Estimated by a model fitted to DFT

## monoclinic HfO2 (space group P21/c), Ti on Hf's site next to interstitial Mn
ML-HSE06 results
binding energy (Fermi level at the conduction band minimum, positive if bound): -0.01 eV